Task: estimate the ML-r2SCAN+rVV10 result for Ta (110) deposited on Sr-terminated SrVO3 (001) (remark: this method failed a lab check).
Answer: work of separation 1.74 J/m²

Q: What does ML-DFT-HSE06 give for triclinic FeTi5(AsO4)6 (space group #1)?
A: The predicted band gap is 1.57 eV.

Q: What does ML-DFT-HSE06 give for monoclinic CsLa4Ce2Mn3Si2O18 (space group #14)?
A: The electronic permittivity is 4.37.

Q: What does ML-DFT-r2SCAN give for Cs2Mg3W4O16 (space group P1)?
A: The energy of formation is -2.57 eV/atom.